Task: estimate the ML-r²SCAN+rVV10 result for fcc Al(110) deposited on cubic InSb(111)A (remark: this method failed a lab check).
Answer: work of separation 1.04 J/m²

Q: What does ML-r²SCAN+rVV10 give for P63/mmc Er(10-11) on I-42d CuGaSe2(103) (remark: this method failed a lab check)?
A: The work of separation is 2.96 J/m².

Task: estimate the ML-r²SCAN+rVV10 result for Pm-3m SrHg(110) on Pnma CaZrO3(010) (remark: this method failed a lab check).
Answer: work of separation 1.20 J/m²

Task: estimate the ML-r²SCAN+rVV10 result for α2-Ti3Al(0001) deposited on orthorhombic FeSe2(001) (remark: this method failed a lab check).
Answer: work of separation 3.24 J/m²

Task: estimate the ML-r²SCAN+rVV10 result for anti-ThCr2Si2-type Gd2BiO2(101) deposited on cubic Ge(110) (remark: this method failed a lab check).
Answer: work of separation 1.22 J/m²

Task: estimate the ML-r²SCAN+rVV10 result for cubic CoSi(100) deposited on fcc Au(100), coincidence cell 4 (remark: this method failed a lab check).
Answer: work of separation 2.55 J/m²

Q: What does ML-r²SCAN+rVV10 give for tetragonal PdHg(110) deposited on tetragonal Ga2AsP(100) [zincblende (110)] (remark: this method failed a lab check)?
A: The work of separation is 1.31 J/m².

Q: What does ML-r²SCAN+rVV10 give for L12 ScRh3(100) deposited on orthorhombic SiSe2(010) (remark: this method failed a lab check)?
A: The work of separation is 2.07 J/m².

Q: What does ML-r²SCAN+rVV10 give for tetragonal ZrS(001) deposited on tetragonal HgCdTe2(100) [zincblende (110)] (remark: this method failed a lab check)?
A: The work of separation is 0.47 J/m².

Q: What does ML-r²SCAN+rVV10 give for cubic YbHg(111) deposited on tetragonal InGaSb2(112) [zincblende (110)] (remark: this method failed a lab check)?
A: The work of separation is 1.49 J/m².

Q: What does ML-r²SCAN+rVV10 give for hexagonal MoS2(0001) deposited on orthorhombic BaMgF4(010) (remark: this method failed a lab check)?
A: The work of separation is 0.27 J/m².

Task: estimate the ML-r²SCAN+rVV10 result for cubic SrN2O6(111) deposited on orthorhombic Mo2C(010) (remark: this method failed a lab check).
Answer: work of separation 2.53 J/m²

Task: estimate the ML-r²SCAN+rVV10 result for monoclinic Ni3Sn4(001) deposited on α-Po(110) (remark: this method failed a lab check).
Answer: work of separation 1.20 J/m²

Task: estimate the ML-r²SCAN+rVV10 result for tetragonal PdS(110) deposited on tetragonal MnF2(100), coincidence cell 2 (remark: this method failed a lab check).
Answer: work of separation 0.50 J/m²

Task: estimate the ML-r²SCAN+rVV10 result for cubic YZn(100) deposited on cubic HfO2(111) (remark: this method failed a lab check).
Answer: work of separation 1.62 J/m²

Q: What does ML-r²SCAN+rVV10 give for Cmcm InI(010) on Fm-3m Cs2ZrCl6(110) (remark: this method failed a lab check)?
A: The work of separation is 0.18 J/m².